Approximate values from a learned model for known or invented materials (not first-principles results)

Calculations on Sb on the Sc site in BaAgScSe3 (P2_1/m, No. 11) (at the allowed chemical potentials that minimize its formation energy) with ML-r2SCAN+rVV10 with HSE06 band edges (remark: further charges may be stable) yield a formation energy (charge -1, Fermi level at VBM) of 1.8 eV.
Calculations on F on S's site in Zn2OS (I-42d) (in the growth that favours it most) with ML-r2SCAN with HSE06 band edges (remark: further charges may be stable) yield a formation energy (charge -1, Fermi level at VBM) of 3.8 eV.
Calculations on Cl on O's site in Ca5Ga6O14 (Cmc21) (in the growth that favours it most) with ML-r2SCAN with HSE06 band edges (remark: further charges may be stable) yield a formation energy (charge -1, Fermi level at VBM) of 6.4 eV.
With ML-r2SCAN with HSE06 band edges, we obtain for a H interstitial defect in ZnSb (zinc monoantimonide) (Pbca, No. 61) (at the allowed chemical potentials that minimize its formation energy) (remark: further charges may be stable) a formation energy (charge -1, Fermi level at VBM) of 2.0 eV.
Calculations on Co on the Ca site in KCa4(BO3)3 (Ama2, No. 40) (at the allowed chemical potentials that minimize its formation energy) with ML-r2SCAN with HSE06 band edges (remark: further charges may be stable) yield a formation energy (charge -1, Fermi level at VBM) of 5.3 eV.
With ML-r2SCAN with HSE06 band edges, we obtain for a H interstitial defect in orthorhombic bismuth tantalate (at the allowed chemical potentials that minimize its formation energy) (remark: further charges may be stable) a formation energy (charge -1, Fermi level at VBM) of 5.1 eV.
With ML-r2SCAN with HSE06 band edges, we obtain for Ga on Be's site in Be2TeSe (I-42d) (in the growth that favours it most) (remark: further charges may be stable) a formation energy (charge -1, Fermi level at VBM) of 4.2 eV.
Calculations on B on the Si site in Ti5Fe4Co6Si5 (P2_12_12_1, No. 19) (at the allowed chemical potentials that minimize its formation energy) with ML-r2SCAN with HSE06 band edges (remark: further charges may be stable) yield a formation energy (charge -1, Fermi level at VBM) of 2.9 eV.
With ML-r2SCAN with HSE06 band edges, we obtain for F on the O site in KLi4NbO5 (P-1, No. 2) (at the allowed chemical potentials that minimize its formation energy) (remark: further charges may be stable) a formation energy (charge -1, Fermi level at VBM) of 6.7 eV.
With ML-r2SCAN+rVV10 with HSE06 band edges, we obtain for H on Se's site in Mo3Te2Se4 (P-6m2) (in the growth that favours it most) (remark: further charges may be stable) a formation energy (charge -1, Fermi level at VBM) of 2.2 eV.
With ML-r2SCAN+rVV10 with HSE06 band edges, we obtain for Cu on the Mg site in Cu2MgSiTe4 (I-42m, No. 121) (at the allowed chemical potentials that minimize its formation energy) (remark: further charges may be stable) a formation energy (charge -1, Fermi level at VBM) of 0.6 eV.
With ML-r2SCAN with HSE06 band edges, we obtain for Li on the Mg site in MgBa3S4 (I-42m, No. 121) (at the allowed chemical potentials that minimize its formation energy) (remark: further charges may be stable) a formation energy (charge -1, Fermi level at VBM) of 1.6 eV.
With ML-r2SCAN with HSE06 band edges, we obtain for Se on the O site in K2TiO3 (potassium metatitanate) (Cmcm, No. 63) (at the allowed chemical potentials that minimize its formation energy) (remark: further charges may be stable) a formation energy (charge -1, Fermi level at VBM) of 6.4 eV.
With ML-r2SCAN+rVV10 with HSE06 band edges, we obtain for vanadium on the Ti site in TiS2 (titanium disulfide) (P-3m1, No. 164) (at the allowed chemical potentials that minimize its formation energy) (remark: further charges may be stable) a formation energy (charge -1, Fermi level at VBM) of 0.8 eV.
With ML-r2SCAN+rVV10 with HSE06 band edges, we obtain for Sr vacancy in SrMg2Se3 (P-3m1) (in the growth that favours it most) (remark: further charges may be stable) a formation energy (charge -1, Fermi level at VBM) of 1.9 eV.
Calculations on a vacant Si site in ordered Si0.5Sn0.5O2 (I4_1md, No. 109) (at the allowed chemical potentials that minimize its formation energy) with ML-r2SCAN with HSE06 band edges (remark: further charges may be stable) yield a formation energy (charge -1, Fermi level at VBM) of 9.2 eV.
With ML-r2SCAN with HSE06 band edges, we obtain for a native Gd interstitial in Gd3Y2ScBi6O18 (P2_1/c, No. 14) (at the allowed chemical potentials that minimize its formation energy) (remark: further charges may be stable) a formation energy (charge -1, Fermi level at VBM) of 8.7 eV.
With ML-r2SCAN+rVV10 with HSE06 band edges, we obtain for a H interstitial defect in Rb4Th2(P2Se6)3 (P-1, No. 2) (at the allowed chemical potentials that minimize its formation energy) (remark: further charges may be stable) a formation energy (charge -1, Fermi level at VBM) of 2.7 eV.
With ML-r2SCAN+rVV10 with HSE06 band edges, we obtain for F on the S site in Sb2Te2S (R-3m, No. 166) (at the allowed chemical potentials that minimize its formation energy) (remark: further charges may be stable) a formation energy (charge -1, Fermi level at VBM) of 1.6 eV.
With ML-r2SCAN with HSE06 band edges, we obtain for a native O interstitial in Cd3(AsO4)2 (cadmium arsenate) (P2_1/c, No. 14) (at the allowed chemical potentials that minimize its formation energy) (remark: further charges may be stable) a formation energy (charge -1, Fermi level at VBM) of 5.1 eV.
With ML-r2SCAN+rVV10 with HSE06 band edges, we obtain for a native Te interstitial in CdBeTe2 (I-42d, No. 122) (at the allowed chemical potentials that minimize its formation energy) (remark: further charges may be stable) a formation energy (charge -1, Fermi level at VBM) of 5.0 eV.
Calculations on Rh on Ti's site in ZnTiO3 (R-3) (in the growth that favours it most) with ML-r2SCAN with HSE06 band edges (remark: further charges may be stable) yield a formation energy (charge -1, Fermi level at VBM) of 3.3 eV.
With ML-r2SCAN+rVV10 with HSE06 band edges, we obtain for La on the In site in AgCuInGaTe4 (I-4, No. 82) (at the allowed chemical potentials that minimize its formation energy) (remark: further charges may be stable) a formation energy (charge -1, Fermi level at VBM) of 3.1 eV.
Calculations on F vacancy in BaLi3AcP4F2 (P1) (in the growth that favours it most) with ML-r2SCAN+rVV10 with HSE06 band edges (remark: further charges may be stable) yield a formation energy (charge -1, Fermi level at VBM) of 3.0 eV.